Estimated by a model fitted to DFT

monoclinic LuTaO$_4$ (010) covered by hexagonal Ti$_2$AlC (0001) was studied in ML-r2SCAN+rVV10 (remark: this method failed a lab check: work of separation), where its interfacial work of separation equals 2.06 J/m². orthorhombic Sc$_2$Te$_3$ (001) covered by orthorhombic ScAlN$_2$ (010) [wurtzite (10-10)] was studied in ML-r2SCAN+rVV10, where its interfacial work of separation equals 1.24 J/m². Within ML-r2SCAN+rVV10, Pnma HfSi(001) on Fm-3m Co2MnSi(111) is found to have an interfacial work of separation of 4.54 J/m². P4/mmm MnPd(110) on Cmc21 Bi2SiO5(110) was studied in ML-r2SCAN+rVV10 (remark: this method failed a lab check: work of separation), where its interfacial work of separation equals 1.44 J/m².